Within ML-DFT-HSE06, Cl_O in Ge2 O6 Ti1 (space group C2/c, monoclinic) (remark: further charges may be stable) is found to have a charge-state transition level (0/+1) referenced to the VBM of 3.99 eV.
Fe1 Mo2 V3 (space group P4/mmm, tetragonal) was studied in ML-DFT-r2SCAN, where its plasma energy equals 4.77 eV.
the Pt1 Ta3 (010) surface (space group Pnma, orthorhombic) was studied in ML-DFT-r2SCAN, where its surface energy σ equals 2.74 J/m².
single-layer HfSe2 contacted by Cu (100) was studied in ML-r2SCAN+rVV10, where its unrelaxed work of adhesion equals 0.94 J/m².